Estimated by a model fitted to DFT

[estimated r2SCAN+rVV10] W5Si3(101) (I4/mcm) on top of YGe(001) (Cmcm): work per unit area to separate the interface into two free surfaces = 2.82 J m-2
[estimated r2SCAN+rVV10] F-43m HfPdSn(100) on Fd-3m Ge(100): work per unit area to separate the interface into two free surfaces = 2.13 J m-2
[estimated r2SCAN+rVV10] V(110) on V-ended V3Si(001) (A15 structure) (remark: this method has passed no lab check, and failed one on pairs that react): reversible work per unit area to separate the interface into two free surfaces = 5.03 J m-2
[estimated r2SCAN+rVV10] Ni(111) on MoB2(01−12) (rhombohedral MoB2 structure) (remark: this method has passed no lab check, and failed one on pairs that react): reversible work per unit area to separate the interface into two free surfaces = 3.88 J m-2
[estimated r2SCAN+rVV10] Sb2S3(101) (Pnma) on top of TmOI(001) (P4/nmm): work per unit area to separate the interface into two free surfaces = 0.19 J m-2
[estimated r2SCAN+rVV10] AgCoO2(0001) (P6_3/mmc) on top of SnO2(101) (P4_2/mnm): work per unit area to separate the interface into two free surfaces = 1.89 J m-2
[estimated r2SCAN+rVV10] LaGaO3(100) (Pnma) on top of MgTiO3(01-12) (R-3): work per unit area to separate the interface into two free surfaces = 1.21 J m-2
[estimated r2SCAN+rVV10] AlPO4(10-10) (P3_121) on top of Zn2PN3(100) (Cmc2_1): work per unit area to separate the interface into two free surfaces = 0.54 J m-2